Estimates, from a fitted model

compound | ML-estimated enthalpy of formation [eV/at.]
IF: -0.9
intermetallic Sr₆Mn₂₃: 0.03
monoclinic intermetallic In₇Ga₂ (space group C2/m, #12): -0.04
Ni2Ge: -0.31
Mn3.25Ag0.05Ge: -0.13
orthorhombic tantalum nickel oxide (Ta₂Ni₃O₈) (space group Cmce, #64): -2.2
orthorhombic intermetallic Yb₂Al (space group Pnma, #62): -0.31
lanthanum silver chloride (La₃AgCl₁₀): -2.4
intermetallic Sc₂Zn₁₁: -0.30
W17S47: -0.56
intermetallic HfIr: -1.0
Rb₅Cr₂B₅O₁₆: -2.3
monoclinic copper molybdenum sulfide (CuMoS₄) (space group P2/c, #13): -0.48
As₆Pd₂Se₁₁S₂: -0.19
zinc hafnium chloride (Zn₀.₉₈HfCl₂.₀₂): -1.4
LaCr2PAs2: -0.8